Estimates from a network trained on simulations.

ML-DFT (r2SCAN) run on Sc₆In₃Ni₂Pt₄ (space group Imm2) (remark: probably metallic, and in good metals electrons carry most of the heat) finished: minimum lattice thermal conductivity κ_min = 0.698 W/m-K
ML-r2SCAN+U run on LiCrSi2O6 (space group C2/c), (311) surface finished: estimated energy gap at the surface = 1.71 eV
ML-DFT (r2SCAN) run on Y₃Pt₂Ta₄ (space group C2/m) finished: ε2 at 1.5 eV excluding the intraband (Drude) term = 27.5
ML-DFT (r2SCAN) run on PuPd₃ (space group R3̄m) finished: total magnetic moment per atom = 0.003 Bohr magnetons per atom
ML-DFT (r2SCAN) run on Y₂Te₂O₉ (space group Pbcn) finished: electron mass parallel to the c-axis = 0.56 m₀
ML-DFT (r2SCAN) run on NbMoY4 (space group Pmmm) finished: r.m.s. Fermi speed = 2.95 ×10⁵ m/s
ML-r2SCAN with HSE06 band edges run on MgSiAsP (space group I2₁2₁2₁), substitutional O impurity at the P site (O_P), in the growth that favours it most (remark: further charges may be stable) finished: defect formation energy ΔHD,q (q = +1, EF = EV) = 1.36 eV
ML-DFT (r2SCAN) run on La₄Nd₂Be₃Al₆O₂₁ (space group I4/mmm) finished: effective mass of holes in the c direction = 3.6 m₀